This document contains no calculations or measurements, only machine-learned estimates of what each named method would give. Some random noise has been added.

ML-predicted HSE06 puts the binding energy (separated minus paired, all defects neutral) for a single Re atom replacing La and H at an interstitial site side by side in rhombohedral LaAlO3 at 2.3 eV.
If you need the pairwise binding energy for the first-neighbour pair formed by an interstitial Na atom and H at an interstitial site in CdTe (F-43m) (remark: all defects neutral), ML-predicted HSE06 gives 0.7 eV.
What does ML-predicted HSE06 give for the defect-pair binding energy of the 1NN complex of an interstitial B atom with an extra B atom between lattice sites in GaAs (remark: all defects neutral)? 2.68 eV.
[ML-predicted HSE06] The neutral complex binding energy for a defect pair in θ-Al2O3 with W occupying one Al site next to an extra Co atom between lattice sites is 2.4 eV.
ML-predicted HSE06 puts the binding energy (neutral pair relative to its separate neutral parts, positive if bound) for the 1NN complex of Ta at a site normally held by In with the C-on-O substitution in bixbyite In2O3 at 1.4 eV.
With exchange and correlation described by ML-predicted HSE06, the defect-defect binding energy for one C atom in an interstitial position and the Si-on-N substitution in adjacent positions in the BN (P63/mmc) lattice (remark: all defects neutral) is 4.9 eV.
Going by ML-predicted HSE06, the pair stabilization energy (energy saved by combining two neutral defects into a neutral complex) for an interstitial Ta atom and the Pd interstitial on neighbouring sites in zinc-blende ZnSe should be 1.7 eV.
Next is the P-on-Ti substitution immediately neighbouring a single B interstitial in TiO2 (I41/amd), where ML-predicted HSE06 puts the defect-pair binding energy (all species neutral, positive for attraction) at about 1.5 eV.
When the Be_Ga substitutional defect and a single C atom replacing O side by side in β-Ga2O3 is treated with ML-predicted HSE06, the pairing energy (isolated neutral defects minus neutral pair, positive if bound) is 0.28 eV.
ML-predicted HSE06 predicts the association energy (energy released on pairing, with all species neutral) for Ni substituting for Cu next to one P atom in place of a host O atom in Cu2O to be 1.2 eV.
The ML-predicted HSE06 binding energy (cost of moving the two defects far apart, all species neutral) for In0.5Ga0.5As, with In and Ga in alternate (001) planes (the real alloy is mostly random) with Hf at a site normally held by In sitting right next to a single Ga vacancy is 0.81 eV.
In the ML-predicted HSE06 description of BeO containing one Cd atom in place of a host Be atom and the Zn_i defect as nearest neighbours, the neutral binding energy (referenced to the two isolated neutral defects, positive if pairing is favoured) is 0.87 eV.
For reference, the ML-predicted HSE06 pairing energy (isolated neutral defects minus neutral pair, positive if bound) for an extra Sc atom between lattice sites with the H-on-P substitution as its nearest neighbour in zinc-blende InP is 1.9 eV.
We report the ML-predicted HSE06 binding energy (drop in energy from two distant neutral defects to one neutral pair) for 4H-SiC with the Ni_i defect sitting right next to an extra Co atom between lattice sites as 1.5 eV.
What does ML-predicted HSE06 give for the binding energy (cost of moving the two defects far apart, all species neutral) of crystalline InGaZnO4, with Ga and Zn ordered in rows containing the Zn vacancy and one Ca atom in place of a host Zn atom as nearest neighbours? about 0.3 eV.
Using ML-predicted HSE06, we find that the neutral complex binding energy for the Ca-on-Sr substitution and one Ca atom in place of a host Ti atom side by side in SrTiO3 (I4/mcm) is about 0.2 eV.
